Estimated by a model fitted to DFT

tetragonal MnPt(101) on top of tetragonal CrO2(100) | ML-estimated r²SCAN+rVV10 | work of separation 2.42 J/m²
hexagonal Be(10-10) on top of tetragonal MoO2(001) | ML-estimated r²SCAN+rVV10 | work of separation 3.2 J/m²
hexagonal ZnS(0001)A on top of cubic CaF2(111) | ML-estimated r²SCAN+rVV10 | work of separation 0.32 J/m²
cubic KCl(110) on top of cubic Th3P4(110) | ML-estimated r²SCAN+rVV10 | work of separation 0.55 J/m²
K-terminated KMgF3(001)–Be(0001) interface | ML-estimated r²SCAN+rVV10 (remark: this method failed a lab check: a work of adhesion's change between two substrates) | work of separation 0.27 J/m²
cubic VN(100) on top of cubic LiAlGe(110) | ML-estimated r²SCAN+rVV10 (remark: this method failed a lab check: work of separation) | work of separation 1.2 J/m²
cubic YZn(110) on top of HfO2(010) (Pbca) | ML-estimated r²SCAN+rVV10 (remark: this method failed a lab check: work of separation) | work of separation 1.86 J/m²
orthorhombic Y4C5(100) on top of tetragonal GeO2(110) | ML-estimated r²SCAN+rVV10 (remark: this method failed a lab check: work of separation) | work of separation 1.87 J/m²